Calculated results with some random noise added

Compound & Symmetry & System & Theory & Remark & Result \\
\hline
3C-carborundum & F-43m & B dopant on a Si site adjacent to a B dopant on a Si site (B_Si–B_Si) & approximate DFT-HSE06 & - & binding energy (positive if they attract) (B_Si(-1) + B_Si(-1) → B_Si–B_Si(-2)) -0.58 eV \\
monoclinic zirconium(IV) oxide & P21/c & C dopant on an O site adjacent to a La dopant on a Zr site (C_O–La_Zr) & approximate DFT-HSE06 & - & transition level below conduction band (+3/0) 1.88 eV \\
monoclinic hafnium(IV) oxide & P21/c & La dopant on a Hf site adjacent to a Li interstitial defect (La_Hf–Li_i) & approximate DFT-HSE06 & some electrons of La_Hf–Li_i(-2) may be the host's own; some electrons of Li_i(-1) may be the host's own & binding energy (positive if they attract) (La_Hf(-1) + Li_i(-1) → La_Hf–Li_i(-2)) -0.12 eV \\
hafnium zirconate & Pc & Al dopant on a Hf site adjacent to a Ti dopant on a Hf site (Al_Hf–Ti_Hf), ordered alloy structure & approximate DFT-HSE06 & Al_Hf–Ti_Hf can rearrange into a lower defect & transition level above valence band (0/-1) 1.31 eV \\